(100)-oriented barium titanate surface [Pm-3m, cubic] by ML-r²SCAN → ionization energy 4.97 eV
SiW2CuCr [Fmm2] by ML-r²SCAN → enthalpy of formation -0.01 eV per atom
LaSb2Zn9 [I41/amd, tetragonal] by ML-r²SCAN → enthalpy of formation -0.22 eV per atom
Zr9Te8C [P-3m1, trigonal], C_Te–Te_C double antisite, charge: 0 by ML-r2SCAN+rVV10 → formation energy of a close antisite pair 3.16 eV
HfZr6Si4S6N6 [Fmmm, orthorhombic] by ML-r²SCAN → plasma energy ħω_p (r2SCAN) 2.77 eV
gallium niobium sulfide GaNb2S4 [R-3m, rhombohedral], (11-20) facet by ML-r2SCAN+rVV10 → WF 4.93 eV
68ZrO2–32MgO glass (mol%) by ML-r2SCAN+rVV10 (remark: a learned potential made the glass) → formation energy relative to the pure elements -3.48 eV per atom
barium tetragermanate [P321, trigonal], tin-for-germanium substitution by ML-r2SCAN with HSE06 band edges (remark: further charges may be stable) → acceptor ionization energy (-/0) 5.05 eV